Estimated by a model fitted to DFT

4H-silicon carbide [P63mc], migration of the vanadium interstitial, +1 charge state; estimated r²SCAN; migration barrier: 3.11 eV
La2O3 [P-3m1], diffusing Sn interstitials in the +2 charge state, hexagonal; surrogate r2SCAN; energy barrier for diffusion (excluding formation): 1.43 eV